Compound, Space group, System, Theory, Remark, Result
amorphous As29Te37Se30S4, -, -, ML-r²SCAN with HSE06's shift, a learned potential made the glass; this method failed a lab check, estimated optical gap E_opt from Tauc extrapolation 0.93 eV
La3Te3PbS2N3, "Imm2, no. 44", (110) face, ML-r²SCAN+rVV10, -, surface formation energy 0.60 J/m2
TeTiPd, "Cmcm, no. 63", -, ML-r2SCAN, -, B_0 62 GPa
LiRuZnAl, F-43m, (100) surface, ML-RPBE, -, ΔE_H (RPBE) -0.41 eV